Values estimated by a neural network for known or invented materials:

Q: What does ML-DFT (r2SCAN) give for Y6CoRhIr2 [R3]?
A: The interband ε2 (1.25 eV) is 28.7.

Task: estimate the ML-DFT (r2SCAN) result for trigonal Ca₃Sc₂Ta₃Ni₄Pt₁₄ [P31m, #157].
Answer: interband ε2 (1.25 eV) 34.8

Task: estimate the ML-DFT (r2SCAN) result for Ba2Zn4AuGe3 [P-4m2].
Answer: interband ε2 (1.25 eV) 16.9

Q: What does ML-DFT (r2SCAN) give for tetragonal AlZn₃Sn₂Pd₂Au₄ [P4/mbm, #127]?
A: The interband ε2 (1.25 eV) is 34.6.